- SrHg2O2Cl2 (space group P21/c), Li on Hg's site: ML-r2SCAN with HSE06 band edges (remark: further charges may be stable) transition level above valence band (0/-1) 1.3 eV
- InFe2SbAs2O9 (space group P6_3/mmc, #194): ML-r2SCAN meta-GGA electronic permittivity 4.7
- melt-quenched amorphous silicon phosphorus bismuth oxide (Si0.73P0.14Bi0.13O2.005): ML-r2SCAN+rVV10 (remark: a learned potential made the glass) density 3.0 g/cm³
- aeschynite-type YCrWO6: ML-r2SCAN meta-GGA shear modulus 100 GPa
- Ag3SbSe4 (space group I-42m, #121): ML-r2SCAN+rVV10 formation energy -0.1 eV/atom
- Ca8Y7Bi8AlSe32 (space group Cm), interstitial Ni: an ML model of the study of a defect (r2SCAN+rVV10, against HSE06's band edges) (remark: further charges may be stable) defect's formation energy in mid-gap, under the growth that favours it 1.0 eV
- cuprorivaite (CaCuSi4O10), (001) slab, from the bulk band edges: ML-r2SCAN meta-GGA ionization energy 4.7 eV
- Ca impurity in Cu at T = 650 K: ML-r2SCAN meta-GGA free energy of segregation to grain boundaries -1.4 eV
- MgCd3Te4 (space group Amm2, #38), Al-on-Mg substitution, defect formation energy minimized over growth conditions: ML-r2SCAN+rVV10 with HSE06 band edges (remark: further charges may be stable) formation energy with Fermi level in mid gap -0.1 eV
- melt-quenched amorphous aluminum lead germanium oxide (Al0.45Pb0.33Ge0.22O1.445): ML-r2SCAN+rVV10 (remark: a learned potential made the glass) density 5.4 g/cm³
- monolayer MoSSe (Se side down) contacted by Ta2Se: ML-r2SCAN+rVV10 unrelaxed work of separation 0.3 J/m²
- ZnGa2O4(001)/Na(110) interface: ML-r2SCAN+rVV10 with HSE06 band edges electron barrier 0.1 eV
- Rh2WN3(11-20) surface (space group P6_3/mmc, #194): ML-r2SCAN meta-GGA surface energy 2.0 J/m2
- GaAs0.4375Sb0.5625/GaAs0.5Sb0.5 on InP(110): ML-HSE06 + spin-orbit coupling (remark: this method failed a lab check) hole barrier from the first layer into the second 0.1 eV
- YZrTiN3 (space group P3m1), neutral N vacancy, N-rich: ML-r2SCAN meta-GGA formation energy 3.6 eV
- CrVF6(10-10) surface (space group R32, #155): ML-r2SCAN+U surface energy 0.9 J/m2
- MgSc2S4 thiospinel(111) surface, from the bulk band edges: ML-r2SCAN meta-GGA ionization energy 5.4 eV
- monolayer SnSe contacted by VTe2: ML-r2SCAN+rVV10 unrelaxed work of separation 0.4 J/m²
- K3Fe2S4 (space group Pnma, #62): ML-r2SCAN+rVV10 bulk modulus 30 GPa
- Sm7ZnCu5PPd7 (space group C2/m): ML-r2SCAN+rVV10 (remark: 4f levels left out) estimated band gap 0.0 eV
- Mn2CoAs (space group F-43m, #216): ML-r2SCAN meta-GGA bulk modulus 117 GPa
- C13H6O4S5 (space group Cm), S and C on each other's sites, charge: 0: ML-r2SCAN+rVV10 energy to exchange two nearby atoms 0.7 eV
- melt-quenched amorphous niobium indium aluminum lead oxide (Nb0.35In0.32Al0.2Pb0.13O1.785): ML-r2SCAN+rVV10 (remark: a learned potential made the glass) density 5.6 g/cm³
- HfO(CO3) (space group I4/m, #87): ML-DD-r2SCANH with spin-orbit coupling estimated band gap 7.5 eV